Q: What does ML-HSE06+SOC give for Ga0.625Al0.375As/Ga0.875Al0.125P on a (001) Al0.1875Ga0.8125P substrate (remark: this method failed a lab check)?
A: The hole barrier from the first layer into the second is 0.58 eV.